Values estimated by a neural network for known or invented materials (not first-principles results):

- (010) La3Ni4Zn4 surface (Immm, no. 71): ML-r2SCAN meta-GGA work function φ 3.39 eV